## orthorhombic TaBa$_{3}$P$_{3}$O in #62
ML-DFT-HSE06 results
predicted energy band gap: 1.8 eV

## tetragonal Zn$_{5}$AgCa(101) surface in #123
ML-DFT-r2SCAN results
E$_{surf}$: 0.9 J/m²

## a-Si$_{0.45}$Al$_{0.29}$La$_{0.26}$O$_{0.398}$N$_{0.885}$
ML-DFT-r2SCAN results
remark: a learned potential made the glass
ε(0): 14

## monoclinic CrAlGa$_{2}$S$_{6}$ in #15
ML-r2SCAN+rVV10 results
remark: without LO-TO splitting
ω$_{max}$(Γ): 428 cm-1

## monolayer MoSi2N4 on MoSi2(110)
ML-r2SCAN+rVV10 with HSE06 band edges results
remark: this method failed a lab check
n-SBH: 0.2 eV

## InBiGeS4 in P21/c
ML-r2SCAN+rVV10 results
compression modulus: 30 GPa

## orthorhombic VPSe(010) surface in #71
an ML model of the study of adsorption in HSE06+D4 (starting from r2SCAN's structures) results
hydrogen adsorption energy E$_{ads}$ at the HSE06-D4 level: -0.4 eV

## rhombohedral BiAs$_{5}$O$_{12}$ in #166
ML-DFT-HSE06 results
high-frequency dielectric constant: 3.6

## amorphous Hf85Co15 oxide
ML-r2SCAN+rVV10 results
remark: a learned potential made the glass
ΔE$_{form}$: -3.5 eV atom⁻¹

## Ti$_{78}$Ni$_{4}$B$_{18}$ metallic glass
ML-DFT-r2SCAN results
remark: a learned potential made the glass
ΔE$_{form}$: -0.1 eV atom⁻¹

## amorphous SiO$_{2}$–HfO$_{2}$ dielectric stack incorporating a layer of Be–Gd–O with cation fractions of 75% Be and 25% Gd
ML-DFT-r2SCAN results
remark: a learned potential made the glass; this method failed a lab check; the HfO2 is largely crystalline
V$_{t}$ shift: -0.09 V

## LaRh$_{3}$ in contact with 3C-SiC(100)
ML-DFT-r2SCAN results
areal energy density of the interface: 0.9 J/m²

## orthorhombic RhLaSi$_{2}$(010) surface in #63
ML-DFT-r2SCAN results
E$_{surf}$: 1.5 J/m²

## orthorhombic FeAsTe(001) surface in #18, from the bulk band edges
ML-DFT-HSE06 results
ionization potential (IP): 5.2 eV

## trigonal TcNbHf$_{2}$Ge$_{2}$ in #156
ML-DFT-r2SCAN results
formation energy from the elements: -0.6 eV atom⁻¹

## In$_{0.25}$Al$_{0.125}$Ga$_{0.625}$As–Hg$_{x}$Mg$_{1-x}$Se (x = 0.6875) heterointerface, strained to GaAs (001)
ML-HSE06 + spin-orbit coupling results
remark: this method failed a lab check
CBM of Hg$_{0.6875}$Mg$_{0.3125}$Se relative to In$_{0.25}$Al$_{0.125}$Ga$_{0.625}$As: -0.9 eV